Rough figures, taken from calculations and perturbed at random

Task: estimate the approximate HSE06 hybrid DFT result for a missing O atom complexed with Sr replacing Hf in monoclinic hafnium dioxide [P21/c, no. 14].
Answer: pairing energy for (Sr_Hf-v_O)⁻ from Sr_Hf²⁻ + v_O⁺ (positive means attraction) 1.23 eV